Properties predicted by machine learning for known or invented materials (not calculations).

| Formula | Symmetry | Case | Theory | Formation energy of a close antisite pair [eV] |
|---|---|---|---|---|
| Nb21O8 | I4/m | Nb and O on each other's sites, charge: 0 | ML-DFT-r2SCAN | 3.43 |